Output of a DFT surrogate for materials that may not exist:

According to ML-DFT-r2SCAN, La2Pd3AuAl4 (P-4m2) has a width of the hyperbolic region of 0.00 eV.